Surrogate-model predictions

The 1NN complex of a vacancy left by a missing Hf atom with Ca substituting for Hf in HfZrO4 (space group Pc) (an ordered alloy) was studied in ML-estimated HSE06, where its binding energy for E_F pinned at the host's own trapped hole's level equals 1.38 eV.
Within ML-estimated r2SCAN, Sn on C moving with a neighbouring V_C carrying total charge +1 in 4H-SiC is found to have an energy barrier for diffusion (excluding formation) of 4.96 eV.
Within surrogate HSE06, C on O's site next to K on La's site in hexagonal La2O3 (space group P-3m1) (remark: shallow levels aren't counted) is found to have a -3/-4 level, VBM-referenced of 4.28 eV.
Substitutional Pt on the Si site next to Be occupying one Si site in c-Si was studied in ML-predicted HSE06, where its association energy for Be_Si(-2) + Pt_Si(0) → Be_Si–Pt_Si(-2) equals 0.56 eV.
Within surrogate HSE06, the C_i defect and a single In atom replacing Hf on neighbouring sites in HfO2 (space group Pca21) (remark: shallow levels aren't counted) is found to have an energy of the -3/-5 transition above the valence band top of 5.91 eV.
The Te_O substitutional defect adjacent to an interstitial Na atom in monoclinic ZrO2 was studied in ML-estimated HSE06 (remark: shallow levels aren't counted), where its transition level above valence band (+7/+5) equals 0.51 eV.
Within surrogate HSE06, rhenium replacing a carbon atom paired with sulfur at a carbon site in diamond (remark: shallow levels aren't counted) is found to have a ε(+1/0) measured down from the conduction band edge of 1.81 eV.
The Nb_Ca-Sc_Ca complex in fluorite CaF2 was studied in ML-predicted HSE06 (remark: shallow levels aren't counted), where its (+3/+2) level measured from the valence band maximum equals 3.93 eV.
Pt_i carrying total charge 0 in orthorhombic YF3 was studied in ML-r2SCAN, where its migration energy equals 1.1 eV.
Within surrogate HSE06, the nearest-neighbour pair of a single O vacancy and the Li-on-Si substitution in low quartz (SiO2) is found to have a binding energy in the neutral charge state of 4.93 eV.
Within ML-estimated HSE06, Sb on Al's site next to Zn on Al's site in θ-Al2O3 is found to have a fixed-charge binding energy (q = -1) of 0.15 eV.
The first-neighbour pair formed by the Se-on-O substitution and substitutional Zn on the Ti site in rutile (TiO2) was studied in ML-estimated HSE06 (remark: shallow levels aren't counted), where its transition level above valence band (+2/0) equals 1.01 eV.